Machine-learning estimates, not calculations

## monoclinic HfO2, complex of an extra, interstitial fluorine atom and a lithium interstitial
estimated HSE06 results
fixed-charge binding energy (q = 0): 0.67 eV